A fitted model's guesses for materials that may not exist

Calculations on the (10-1) surface of Sr2Y2O5 in P21/m with ML-DFT-r2SCAN yield a valence band maximum below the vacuum level of 4.32 eV. With ML-DFT-HSE06, we obtain for glassy Ga–Ge–As–Se–S (8 at.% Ga, 25 at.% Ge, 13 at.% As, 48 at.% Se and 6 at.% S) (remark: a learned potential made the glass) a predicted gap without tail states of 2.09 eV. Calculations on the (103) face of Rh5LaAg4 in P4/mmm with ML-DFT-r2SCAN yield a specific surface energy of 1.32 J/m². Calculations on a N_S center in Sr6SeS5 in C2/m with ML-r²SCAN+rVV10 with HSE06 band edges (remark: further charges may be stable) yield a (1+/0) level relative to the valence band maximum of 0.72 eV.